Estimates, from a fitted model

# ML-estimated Debye temperature [kelvin]; ML-estimated melting point [K]; ML-estimated bulk modulus [GPa]; ML-estimated Young's modulus [GPa]; ML-estimated volume per atom [Å^3]
CaNd<sub>2</sub>Se<sub>4</sub> | 230 1790 61 73 26.0
Er0.05Hf0.95 | 230 2270 106 134 22.8
ZrP<sub>1.8</sub>S<sub>0.2</sub> | 490 1771 141 191 17.13
Au<sub>5</sub>K<sub>7</sub>O<sub>2</sub> | 150 900 23.1 26.6 28.1
In<sub>0.7</sub>Ge<sub>0.2</sub>Te<sub>0.3</sub>Se<sub>0.8</sub> | 170 971 27.5 35.7 29.4
Ta0.96Zr0.04 [Im-3m] | 260 3157 195 179 18.23
Cu<sub>3</sub>Pt<sub>4</sub>Si | 280 1447 213 187 13.48
Cu<sub>3</sub>NaO<sub>12</sub>Ta<sub>4</sub> | 430 1657 184 191 11.62
Ge<sub>3</sub>O<sub>12</sub>Y<sub>4</sub> | 460 2068 125 144 13.75
Si3Nd2Pb2 | 240 1352 70 84 23.7
Br<sub>2</sub>OTi | 190 736 20.4 37.0 23.7
As<sub>2</sub>Ni<sub>2</sub>Tl | 190 1016 54 63 18.13
Rb<sub>0.25</sub>K<sub>0.75</sub>CoF<sub>3</sub> | 410 1157 72 84 13.96
LuNi<sub>2</sub>Sb | 280 1704 127 130 16.10
AsReSi [Ima2] | 410 1795 196 282 15.28
TaSe<sub>1.87</sub>Te<sub>0.13</sub> | 190 1589 48.5 69 22.2
Ge<sub>3</sub>S<sub>3</sub>Zn<sub>2</sub> | 290 1153 40.4 66 21.2
I1 Ir2 Zr1 | 180 1756 102 109 20.1
LaV4Sb12 | 270 1330 81 114 22.9
GaO<sub>4</sub>V | 510 1305 111 144 11.91
LaMg<sub>12</sub>Os<sub>4</sub> | 300 1285 75 101 19.91
PrRh₀.₉₈Pd₀.₀₂Ge₃ | 300 1458 102 121 19.20
SiSbSe3 [R-3] | 200 891 34.0 38.0 26.6
Eu0.96Ba0.04S | 270 2219 59 85 26.9
AuNaO | 210 1026 45.7 48.6 17.30
As<sub>2</sub>LiOs<sub>2</sub> | 290 1620 135 145 15.61
As<sub>4</sub>SiTe<sub>3</sub> | 210 792 38.2 54 25.7
P<sub>3</sub>Re<sub>2</sub>Te<sub>3</sub> | 230 1309 60 97 21.6
Fe<sub>6</sub>Mo<sub>6</sub>Pt | 430 1730 263 288 13.38
Ca2LuO6Re | 450 2109 156 184 12.56
As<sub>2</sub>SSr<sub>4</sub> | 250 1735 44.3 65 29.7
O<sub>6</sub>RbRe<sub>2</sub> | 330 1499 158 201 14.09